Estimated by a model fitted to DFT

Within ML-r²SCAN+rVV10, W (110) on RuO₂ (110) (rutile structure) (remark: this method has passed no lab check, and failed one on pairs that react) is found to have a work of separation of 4.1 J m⁻².
P6₃/mmc Lu (101̄0) on top of I4̄2m Cu₂CdSnS₄ (001) was studied in ML-r²SCAN+rVV10 (remark: this method failed a lab check: work of separation), where its work of separation equals 3.3 J m⁻².